# ML estimates for possibly hypothetical materials (not first-principles results)

| formula | functional | remark | result |
|---|---|---|---|
| amorphous Se52Al31Mg17 oxynitride with 11% N | ML-DFT-HSE06 | a learned potential made the glass | predicted band gap including tail states 4.10 eV |
| melt-quenched amorphous As–Sb–Te (16 at.% As, 15 at.% Sb and 69 at.% Te) | ML-DFT-HSE06 | a learned potential made the glass | predicted energy gap excluding band tails 1.16 eV |
| melt-quenched amorphous Ga–Ge–Se–O (34 at.% Ga, 9 at.% Ge, 16 at.% Se and 41 at.% O) | ML-DFT-HSE06 | a learned potential made the glass | predicted energy gap excluding band tails 3.22 eV |
| amorphous Ta61As39 oxynitride with 31% N | ML-DFT-HSE06 | a learned potential made the glass | predicted band gap including tail states 3.17 eV |
| amorphous Si48Mg29La23 oxide | ML-DFT-r2SCAN | a learned potential made the glass | predicted band gap including tail states 4.42 eV |
| melt-quenched amorphous Si-Al-Ta-O-N (cation ratio Si:Al:Ta = 41:34:25, N/(N+O) = 0.15) | ML-DFT-r2SCAN | a learned potential made the glass | predicted band gap including tail states 2.98 eV |
| melt-quenched amorphous GaScO<sub>x</sub> (Ga:Sc = 58:42) | ML-DFT-r2SCAN | a learned potential made the glass | predicted band gap including tail states 3.59 eV |
| amorphous Al52La34Ta14 oxide | ML-DFT-HSE06 | a learned potential made the glass | predicted band gap including tail states 5.31 eV |
| amorphous Sb37As12Ge9Se42 | ML-r²SCAN+D3 | a learned potential made the glass | predicted energy gap excluding band tails 1.26 eV |
| amorphous Ge33Sb16Se51 | ML-r²SCAN+D3 | a learned potential made the glass | predicted energy gap excluding band tails 1.37 eV |
| melt-quenched amorphous La-Ga-O-N (cation ratio La:Ga = 60:40, N/(N+O) = 0.37) | ML-DFT-r2SCAN | a learned potential made the glass | predicted band gap including tail states 2.51 eV |
| melt-quenched amorphous Ta-Al-O-N (cation ratio Ta:Al = 87:13, N/(N+O) = 0.19) | ML-DFT-HSE06 | a learned potential made the glass | predicted band gap including tail states 3.60 eV |